Values estimated by a neural network for materials that may not exist (not calculations):

Q: What does ML-r²SCAN+rVV10 give for the Ca(111)/Ti-terminated 211 MAX-type Ti₂SC(0001) interface?
A: The interlayer distance at the interface is 2.86 Å.

Task: estimate the ML-DFT-r2SCAN result for Sr2CrSi3Sb4 in P-4m2.
Answer: total magnetic moment per atom 0.097 μB/atom

Task: estimate the ML-r²SCAN+rVV10 result for RbLiPuO3 in P-1.
Answer: μ0M 0.493 T

Task: estimate the ML-r²SCAN+rVV10 result for Re5N6 in P63/mcm.
Answer: calculated density 14.7 g/cm3